Surrogate-model predictions

Within surrogate r2SCAN+rVV10, SrZrO3(101) (Pnma)/Ca3WO6(001) (P2_1/c) is found to have a work per unit area to separate the interface into two free surfaces of 2.8 J m-2.

V3Sb(110) (Pm-3n)/NbIr(101) (P4/mmm) was studied in surrogate r2SCAN+rVV10, where its work per unit area to separate the interface into two free surfaces equals 4.9 J m-2.

Within surrogate r2SCAN+rVV10, Cmcm CaAg(001) on P-62m TaN(10-10) is found to have a work per unit area to separate the interface into two free surfaces of 2.6 J m-2.

Within surrogate r2SCAN+rVV10, Cu3Al(100) (Pmmn)/GeO2(100) (P4_2/mnm) (remark: this method failed a lab check: work of separation) is found to have a work per unit area to separate the interface into two free surfaces of 1.3 J m-2.

Within surrogate r2SCAN+rVV10, Sn(100) (I4_1/amd)/Zr3O(0001) (R-3c) is found to have a work per unit area to separate the interface into two free surfaces of 3.2 J m-2.

NaInS2(10-14) (R-3m)/SrO2(001) (I4/mmm) was studied in surrogate r2SCAN+rVV10, where its work per unit area to separate the interface into two free surfaces equals 0.4 J m-2.

Be(10-10) (P6_3/mmc)/C(111) (Fd-3m) was studied in surrogate r2SCAN+rVV10 (remark: this method failed a lab check: work of separation), where its work per unit area to separate the interface into two free surfaces equals 4.2 J m-2.

Within surrogate r2SCAN+rVV10, Co2MnSi(110) (Fm-3m)/LaOF(101) (P4/nmm) (remark: this method failed a lab check: work of separation) is found to have a work per unit area to separate the interface into two free surfaces of 0.9 J m-2.

Within surrogate r2SCAN+rVV10, NbB(010) (Cmcm)/NbAs(101) (I4_1md) is found to have a work per unit area to separate the interface into two free surfaces of 3.9 J m-2.

Within surrogate r2SCAN+rVV10, Nb(110) (Im-3m)/Hf3Si2(100) (P4/mbm) is found to have a work per unit area to separate the interface into two free surfaces of 3.8 J m-2.

TiAl3(001) (I4/mmm)/RbN3(001) (I4/mcm) was studied in surrogate r2SCAN+rVV10 (remark: this method failed a lab check: work of separation), where its work per unit area to separate the interface into two free surfaces equals 1.4 J m-2.

Within surrogate r2SCAN+rVV10, CoGe2(110) (Cmce)/TaNi3(100) (Pmmn) is found to have a work per unit area to separate the interface into two free surfaces of 3.7 J m-2.

Pnma AlO2H(100) on Pnnm CaBr2(100) was studied in surrogate r2SCAN+rVV10, where its work per unit area to separate the interface into two free surfaces equals 0.4 J m-2.

Within surrogate r2SCAN+rVV10, Ni(001) deposited on SrO(110) (remark: this method failed a lab check: a work of adhesion's change between two substrates) is found to have a reversible work per unit area to separate the interface into two free surfaces of 1.7 J m-2.

Within surrogate r2SCAN+rVV10, Be(0001) deposited on MgAl2O4(001) (remark: this method failed a lab check: a work of adhesion's change between two substrates) is found to have a reversible work per unit area to separate the interface into two free surfaces of 0.6 J m-2.

In(001) (I4/mmm)/Th3N4(0001) (R-3m) was studied in surrogate r2SCAN+rVV10 (remark: this method failed a lab check: work of separation), where its work per unit area to separate the interface into two free surfaces equals 0.8 J m-2.

P63/mmc V2GaC(0001) on Pm-3n Mo3Si(100) was studied in surrogate r2SCAN+rVV10, where its work per unit area to separate the interface into two free surfaces equals 5.2 J m-2.

Ti2O(10-10) (P-3m1)/Ta2Si(112) (I4/mcm) was studied in surrogate r2SCAN+rVV10, where its work per unit area to separate the interface into two free surfaces equals 5.3 J m-2.

Cr(100) (Im-3m)/AuSn(0001) (P6_3/mmc) was studied in surrogate r2SCAN+rVV10, where its work per unit area to separate the interface into two free surfaces equals 3 J m-2.

Within surrogate r2SCAN+rVV10, Pt(111) (Fm-3m)/CsS(010) (Immm) (remark: this method failed a lab check: work of separation) is found to have a work per unit area to separate the interface into two free surfaces of 1.4 J m-2.

ZnF2(101) (P4_2/mnm)/BaMg2Bi2(0001) (P-3m1) was studied in surrogate r2SCAN+rVV10, where its work per unit area to separate the interface into two free surfaces equals 1 J m-2.

Within surrogate r2SCAN+rVV10, V2C(010) (Pbcn)/ZnTiO3(0001) (R-3) (remark: this method failed a lab check: work of separation) is found to have a work per unit area to separate the interface into two free surfaces of 2.3 J m-2.

Within surrogate r2SCAN+rVV10, MgTiO3(01-12) (R-3)/NdAlO3(10-14) (R-3c) is found to have a work per unit area to separate the interface into two free surfaces of 1.6 J m-2.

Within surrogate r2SCAN+rVV10, I4/mcm CuAl2(211) on Fm-3m TiN(100) is found to have a work per unit area to separate the interface into two free surfaces of 1.5 J m-2.

Fm-3m Cu(100) on Fm-3m ScN(100) was studied in surrogate r2SCAN+rVV10 (remark: this method failed a lab check: work of separation), where its work per unit area to separate the interface into two free surfaces equals 1.6 J m-2.

Zr2N2S(0001) (P6_3/mmc)/GaN(0001)A (P6_3mc) was studied in surrogate r2SCAN+rVV10, where its work per unit area to separate the interface into two free surfaces equals 3 J m-2.

Within surrogate r2SCAN+rVV10, P63/mmc Dy(0001) on P63mc Ru7B3(11-20) is found to have a work per unit area to separate the interface into two free surfaces of 4.6 J m-2.

Within surrogate r2SCAN+rVV10, Bi(0001) (R-3m)/Pd3Te2(110) (Cmcm) is found to have a work per unit area to separate the interface into two free surfaces of 0.9 J m-2.

Within surrogate r2SCAN+rVV10, Cr3C2(101) (Pnma)/Ti2GaC(0001) (P6_3/mmc) is found to have a work per unit area to separate the interface into two free surfaces of 5.4 J m-2.

PdGe(011) (Pnma)/Er(10-10) (P6_3/mmc) was studied in surrogate r2SCAN+rVV10, where its work per unit area to separate the interface into two free surfaces equals 3.7 J m-2.

Immm V3B4(001) on Pnma TcP3(100) was studied in surrogate r2SCAN+rVV10 (remark: this method failed a lab check: work of separation), where its work per unit area to separate the interface into two free surfaces equals 3.4 J m-2.

F-43m CdTe(100) on Pnnm CaCl2(010) was studied in surrogate r2SCAN+rVV10, where its work per unit area to separate the interface into two free surfaces equals 0.2 J m-2.